ML-r²SCAN predicts that In2BP3O12 [P63/m] has a centre of the most intense infrared absorption band of 1203 cm^-1.

ML-r²SCAN predicts that CdYO(BO3) [Pnma] has a centre of the most intense infrared absorption band of 1223 cm^-1.

ML-r²SCAN gives GaV₃O₉ (gallium vanadium oxide) [C2/c, monoclinic] a centre of the most intense infrared absorption band of 773 cm^-1.

ML-r²SCAN+U and HSE06 gives Co₃MgMnO₆ (cobalt magnesium manganese oxide) [R-3c, rhombohedral] a centre of the most intense infrared absorption band of 456 cm^-1.

ML-r²SCAN+U and HSE06 predicts that CoF₁₂FeNi₂Sn₂ [Cmcm, orthorhombic] has a centre of the most intense infrared absorption band of 356 cm^-1.

ML-r²SCAN gives lithium phosphate [R3c, rhombohedral] a centre of the most intense infrared absorption band of 1013 cm^-1.

ML-r²SCAN predicts that rubidium hexafluorophosphate [R-3, rhombohedral] has a centre of the most intense infrared absorption band of 803 cm^-1.

ML-r²SCAN predicts that AgAl₃O₅ (silver aluminum oxide) [P1, triclinic] has a centre of the most intense infrared absorption band of 678 cm^-1.

ML-r²SCAN and PBEsol+U gives SrCa2Cu2AsF9 [P4/nmm] a centre of the most intense infrared absorption band of 295 cm^-1.

ML-r²SCAN+rVV10 and PBEsol+U predicts that ScIrCl₆ (scandium iridium chloride) [C2, monoclinic] has a centre of the most intense infrared absorption band of 296 cm^-1.

ML-r²SCAN+rVV10 and HSE06 predicts that Cr₂O₂₄P₆SnTi₃ [P1, triclinic] has a centre of the most intense infrared absorption band of 958 cm^-1.

ML-r²SCAN predicts that As₅Fe₈Na₃O₂₆ [R3c, rhombohedral] has a centre of the most intense infrared absorption band of 659 cm^-1.

ML-r²SCAN gives CdMgSe₂Si₂Te₂ [P3m1, trigonal] a centre of the most intense infrared absorption band of 246 cm^-1.

ML-r²SCAN+rVV10 and r²SCAN gives KLiPtCl₆ (potassium lithium platinum chloride) [P312, trigonal] a centre of the most intense infrared absorption band of 327 cm^-1.

ML-r²SCAN gives N₆S₃Y₂ [R-3c, rhombohedral] a centre of the most intense infrared absorption band of 1131 cm^-1.

ML-r²SCAN predicts that C₆MgN₆O₆Sr₂ [R-3, rhombohedral] has a centre of the most intense infrared absorption band of 1485 cm^-1.

ML-r²SCAN+rVV10 and HSE06 gives BaMn2Sb2 [I4/mmm] a centre of the most intense infrared absorption band of 169 cm^-1.

ML-r²SCAN+U and HSE06 gives RaCoF₄ (radium cobalt fluoride) [P2₁, monoclinic] a centre of the most intense infrared absorption band of 304 cm^-1.

ML-r²SCAN+rVV10 and r²SCAN gives MgCd₂P₂ (magnesium cadmium phosphide) [P3, trigonal] a centre of the most intense infrared absorption band of 211 cm^-1.

ML-r²SCAN gives Rb₂AgYF₆ (rubidium silver yttrium fluoride) [Fm-3m, cubic] a centre of the most intense infrared absorption band of 420 cm^-1.

ML-r²SCAN gives ScP₅ (scandium phosphide) [P2₁/m, monoclinic] a centre of the most intense infrared absorption band of 376 cm^-1.

ML-r²SCAN+rVV10 and r²SCAN predicts that HgZn7S8 [F-43m] has a centre of the most intense infrared absorption band of 252 cm^-1.

ML-r²SCAN+U and HSE06 predicts that C₂MgO₆Ti [R-3, rhombohedral] has a centre of the most intense infrared absorption band of 1394 cm^-1.

ML-r²SCAN gives Na2C2O4 [P21/c] a centre of the most intense infrared absorption band of 1589 cm^-1.